Surrogate-model predictions

zinc-blende GaAs, Hf_{Ga}-H_{i} complex / ML-estimated HSE06 / binding energy of the complex (Hf_{Ga}^{1+} + H_{i}^{1+} → (Hf_{Ga}–H_{i})^{2+}, positive means attraction): -0.2 eV